Values estimated by a neural network for known or invented materials (not first-principles results)

Q: What does ML-r²SCAN with HSE06 band edges give for C on N's site in AlN (P63mc) (remark: further charges may be stable)?
A: The (+/0) thermodynamic transition level above the valence band edge is 0.87 eV.

Task: estimate the ML-HSE06 result for Te on P's site in Cd4AsP3 (P21) (remark: further charges may be stable).
Answer: (+/0) thermodynamic transition level above the valence band edge 1.00 eV

Task: estimate the ML-r²SCAN with HSE06 band edges result for a Cr-on-Cu substitution (Cr_{Cu}) in BaCu2O2 (I41/amd, tetragonal) (remark: further charges may be stable).
Answer: (+/0) thermodynamic transition level above the valence band edge 1.53 eV

Q: What does ML-HSE06 give for a Rh-on-Al substitution (Rh_{Al}) in BiAlIr2S6 (P21/m, monoclinic) (remark: further charges may be stable)?
A: The (+/0) thermodynamic transition level above the valence band edge is 0.13 eV.

Q: What does ML-HSE06 give for a Ni antisite on the Na site (Ni_{Na}) in Na2NiSeS (Cmc21, orthorhombic) (remark: further charges may be stable)?
A: The (+/0) thermodynamic transition level above the valence band edge is 0.77 eV.

Task: estimate the ML-DD-RSH-CAM result for a Mg antisite on the Sr site (Mg_{Sr}) in Sr2MgTeO6 (Fm-3m, cubic) (remark: further charges may be stable).
Answer: (+/0) thermodynamic transition level above the valence band edge 1.39 eV

Q: What does ML-r²SCAN with HSE06 band edges give for a Te-on-Br substitution (Te_{Br}) in BaMgTlH5BrCl3 (P4mm, tetragonal) (remark: further charges may be stable)?
A: The (+/0) thermodynamic transition level above the valence band edge is 1.45 eV.

Q: What does ML-r²SCAN with HSE06 band edges give for K vacancy in K3PaNb2SeO8 (P-4m2) (remark: further charges may be stable)?
A: The (+/0) thermodynamic transition level above the valence band edge is 0.21 eV.